Machine-learning estimates, not calculations

With surrogate r²SCAN+rVV10, we obtain for I4/mmm In(110) on Im-3m Fe(100) an ideal work of separation of 2.69 J/m2. With surrogate r²SCAN+rVV10, we obtain for tetragonal niobium phosphide (101)/orthorhombic rhodium(III) sulfide (010) (remark: this method failed a lab check: work of separation) an ideal work of separation of 2.91 J/m2. With surrogate r²SCAN+rVV10, we obtain for tetragonal titanium diantimonide (110)/cubic titanium nitride (100) an ideal work of separation of 1.18 J/m2. With surrogate r²SCAN+rVV10, we obtain for Zr(0001) on CaCO3(10−14) (calcite structure) (remark: this method failed a lab check: a work of adhesion's change between two substrates) an ideal work of separation of 1.1 J/m2. With surrogate r²SCAN+rVV10, we obtain for P-62m SrP(10-10) on Fm-3m SrF2(110) an ideal work of separation of 0.92 J/m2. Calculations on tetragonal silver tetrafluoroaurate (100)/orthorhombic zinc germanium nitride (010) with surrogate r²SCAN+rVV10 yield an ideal work of separation of 1.31 J/m2. With surrogate r²SCAN+rVV10, we obtain for cubic sodium selenide (110)/tetragonal Ba2HfS4(001) an ideal work of separation of 0.4 J/m2. Calculations on cubic rubidium hexachloroplatinate (110)/hexagonal CaIn2P2(0001) with surrogate r²SCAN+rVV10 yield an ideal work of separation of 0.6 J/m2. Calculations on Pm-3m ThTe(111) on Fm-3m Cu(110) with surrogate r²SCAN+rVV10 yield an ideal work of separation of 2.64 J/m2. With surrogate r²SCAN+rVV10, we obtain for cubic Cu3Au(111)/CsCl-type TiRe(111) an ideal work of separation of 3.79 J/m2. Calculations on hexagonal rhenium(10-10)/cubic lanthanum monotelluride (100) with surrogate r²SCAN+rVV10 yield an ideal work of separation of 2.54 J/m2. With surrogate r²SCAN+rVV10, we obtain for cubic FeCo(110)/CsCl-type TiRe(100) an ideal work of separation of 4.83 J/m2. With surrogate r²SCAN+rVV10, we obtain for orthorhombic tungsten diphosphide (021)/B2 HoHg(100) an ideal work of separation of 3.46 J/m2. Calculations on P21/m Pt6Si5(001) on P6/mmm HfB2(0001) with surrogate r²SCAN+rVV10 yield an ideal work of separation of 4.9 J/m2. With surrogate r²SCAN+rVV10, we obtain for cubic ScPt(110)/hexagonal molybdenum phosphide (10-10) an ideal work of separation of 3.11 J/m2. With surrogate r²SCAN+rVV10, we obtain for trigonal silica(10-10)/wurtzite-derived Zn2PN3(100) an ideal work of separation of 2.33 J/m2.